amorphous Hf63Sc37 oxide
functional: ML-r2SCAN with HSE06's shift
remark: a learned potential made the glass; this method failed a lab check
predicted optical band gap (Tauc): 5.44 eV